Neural-network predictions for materials that may not exist (not simulated directly)

ZrO<sub>6</sub>S (Pnma) was studied in ML-r²SCAN, where its electron effective mass m* equals 1.62 m_e.